Properties predicted by machine learning (not first-principles results)

Formula & Symmetry & Case & Theory & Result \\
\hline
BaMgCoGa2 & P4/mmm & - & ML-r²SCAN & estimated band gap 0.00 eV \\
BaLa2MgO5 & I4/mcm & (101) surface, from the bulk band edges & ML-r²SCAN & ionisation energy 4.93 eV \\
Bi in the Rh matrix (T = 800 K) & - & - & ML-r²SCAN & intergranular segregation free energy -0.91 eV \\
trigonal Na4C3N4 & P-3 & - & ML-HSE06 & estimated band gap 4.91 eV \\